At the ML-r2SCAN level, a (010)-oriented O₄SiZn₂ surface in P2₁/c, #14 shows a specific surface energy of 0.88 J/m2. According to ML-r2SCAN, melt-quenched amorphous bismuth tantalum lanthanum oxide (Bi₀.₆Ta₀.₃₄La₀.₀₆O₁.₈₄) (remark: a learned potential made the glass) has a static relative permittivity of 26.4. At the ML-r2SCAN+rVV10 level, CrO₇Ru₂ in C222₁, #20 shows a formation energy per atom of -1.40 eV atom⁻¹. At the ML-r2SCAN level, amorphous B64Ta36 oxide (remark: a learned potential made the glass) shows a static relative permittivity of 8.7.